Machine-learning estimates for materials that may not exist.

1. amorphous Ba46Si39Y15 oxide: ML-DFT (r2SCAN) (remark: a learned potential made the glass) static dielectric constant 12.1
2. amorphous 69.3SnO$_2$-22.2In$_2$O$_3$-8.5K$_2$O (mol%): ML-DFT (r2SCAN) (remark: a learned potential made the glass) static dielectric constant 14.1